Learned estimates of DFT results for real and hypothetical materials (not simulated directly):

We ran ML-r2SCAN with HSE06 band edges on interstitial O in RaSb2O6 (space group P-31m) (remark: further charges may be stable) and found that its transition level below conduction band (+1/0) is 3.00 eV.